# Predictions of a model fitted to DFT for possibly hypothetical materials (not simulated directly)

| Compound | Functional | Remark | Work of separation [J/m²] |
|---|---|---|---|
| C15 HfMo<sub>2</sub>(100) deposited on cubic GaN(110) | ML-r2SCAN+rVV10 | this method failed a lab check | 3.67 |